Throughout this document, values are a machine-learned model's estimates of what the named functional would produce, not calculations or measurements. Some random noise has been added.

The ML-r2SCAN value of the interface segregation energy (lowest-energy interface site minus semiconductor bulk site) for the CuTe (relaxed from COD 1526237)/Si(001) heterointerface hosting an interstitial W atom (remark: an idealized interface) is 0.20 eV.
When an extra C atom between lattice sites and one In atom in place of a host Ce atom in adjacent positions in the fluorite CeO2 lattice is treated with ML-HSE06, the association energy (energy released on pairing, with all species neutral) is 2.0 eV.
Question: For an overlayer of Co(0001) on rock salt-type LiF(001) with a sheet density of 6.3e14 S atoms per cm² at the buried interface (remark: this method failed a lab check: a work of adhesion's change between two substrates), what is the relaxed adhesion energy (work per area to split the interface, minimized over which surface keeps the impurity) in ML-r2SCAN+rVV10? Answer: 0.3 J/m2.
For the vacancy-dopant cluster As2TeV in germanium (remark: all defects neutral), we find the ML-HSE06 total cluster binding energy to be about 5.5 eV.
Estimated vacancy-dopant cluster binding energy (amount by which the neutral cluster lies below all its isolated neutral parts) for a single CSn3V defect in germanium (ML-HSE06): about 2.1 eV.
Density functional theory with ML-HSE06 puts the defect-pair binding energy for the Mo_i defect next to C at a site normally held by O in GeO2 (P3121) (remark: all defects neutral) at about 5.4 eV.
Note on Cr(110) on Ta-ended tungsten carbide-type TaN(0001) with H at 0.29 monolayer coverage where the two meet (remark: not checked against measurements): relaxed work of separation (cost per unit area of detaching the film, with the impurity on the more favourable face) with ML-r2SCAN is 5.3 J/m².
According to ML-HSE06, the neutral binding energy (referenced to the two isolated neutral defects, positive if pairing is favoured) for a pair of adjacent defects in quartz-type GeO2 comprising the Cl interstitial and H substituting for O equals about 3.1 eV.
System: the nearest-neighbour pair of the In-on-Al substitution and interstitial Ru in zinc-blende AlAs; functional: ML-HSE06; pair binding strength (energy by which the neutral pair lies below its separate neutral constituents): 0.6 eV.
Next is an interstitial Zr atom immediately neighbouring Cr at an interstitial site in rutile SnO2 (remark: all defects neutral), where ML-HSE06 puts the defect-defect binding energy at 0.0 eV.
The ML-HSE06 prediction for the binding energy (drop in energy from two distant neutral defects to one neutral pair) of the nearest-neighbour pair of Pt occupying one Ti site and substitutional As on the Ti site in TiO2 (P42/mnm) is 2.7 eV.
ML-HSE06 | a single Mg atom replacing Si directly beside substitutional Sb on the C site in SiC (P63mc) | defect binding energy (pair and separate parts all uncharged, positive means bound) | about 3.0 eV
For As on the Si sublattice at an interface site in the amorphous Lu0.8Ti0.2O1.6/Si(001) stack (remark: an idealized interface; a learned potential made the glass), the solute segregation energy (energy with the dopant at its preferred interface site less that with it in the semiconductor) expected from ML-r2SCAN is -0.3 eV.
In the ML-HSE06 description of a defect pair in zircon, ZrSiO4 with Ru on the Si sublattice next to one vanadium atom in an interstitial position (remark: all defects neutral), the pairwise binding energy is 5.7 eV.
